The (11-20) face of La-Fe-Co compound La2FeCo (R3m) was studied in ML-r²SCAN, where its surface energy equals 0.83 J/m2.